Surrogate-model predictions

crystal  space group  case  theory  remark  result
alpha-alumina  R-3c, #167  oxygen vacancy paired with rhenium on the aluminum site  ML-estimated HSE  shallow levels aren't counted  (3+/2+) triple donor level above the valence band 2.24 eV
wurtzite GaN  P63mc  Sn on Ga's site next to interstitial O  surrogate HSE  shallow levels aren't counted  (+/-) transition level above the valence band 2.06 eV
baddeleyite-type hafnium oxide  -  native oxygen interstitial paired with boron on the hafnium site  ML-HSE  -  pairing energy for B_{Hf} (q = 0) + O_{i} (q = +1) -> (B_{Hf}-O_{i}) (q = +1) (positive means attraction) 1.86 eV
wurtzite zinc oxide  P63mc, #186  Re_{i} diffusion, q = +3  ML-HSE  -  migration barrier 1.33 eV
ZrO2  P42/nmc  Fe migration by the interstitial mechanism, tetragonal, charge 0  ML-r²SCAN  -  migration barrier 1.38 eV
diamond cubic silicon  -  vanadium at a substitutional site paired with gold at a substitutional site  surrogate HSE  -  pairing energy for Au_{Si} (q = 0) + vanadium_{Si} (q = 0) -> (Au_{Si}-vanadium_{Si}) (q = 0) (positive means attraction) 1.39 eV
rhombohedral lanthanum aluminate  R-3c, #167  Sn_{i} diffusion, q = 0  surrogate r²SCAN  -  migration barrier 0.94 eV
α-quartz silica  P3221, #154  silicon on the oxygen site paired with carbon on the oxygen site  surrogate HSE  shallow levels aren't counted  (0/-) acceptor level above the valence band 5.33 eV